Values estimated by a neural network for materials that may not exist (not calculations):

ML-HSE06+SOC gives the interface of InAlAs (In content 75%) with AlAsSb (Sb content 31.25%), (110) orientation, at the in-plane lattice constant of InAs0.25P0.75 (remark: this method failed a lab check) a valence-band edge of In0.75Al0.25As above that of AlAs0.6875Sb0.3125 of -0.01 eV.